Estimated by a model fitted to DFT

When a complex of interstitial F and an extra, interstitial N atom in 4H-SiC in P63mc is calculated with ML-HSE06, the binding energy, neutral complex from neutral partners is 2.77 eV.
When an extra Na atom between lattice sites next to N occupying one O site in antiferrodistortive SrTiO3 is calculated with ML-HSE06, the binding energy (attraction positive) for N_O(+2) + Na_i(+1) → N_O–Na_i(+3) is -0.09 eV.
When Sr interstitial [+2] in GaN (wurtzite) is calculated with surrogate r2SCAN, the long-range migration barrier is 1.16 eV.
When the As_O–V_O complex in the +1 charge state in α-quartz SiO2 is calculated with ML-r2SCAN, the activation energy for migration is 3.9 eV.